Estimated by a model fitted to DFT

## m-HfO2, La(Hf)-Te(O) pair
surrogate HSE06 results
remark: shallow levels aren't counted
ε(1+/3+) − Ev: 1.53 eV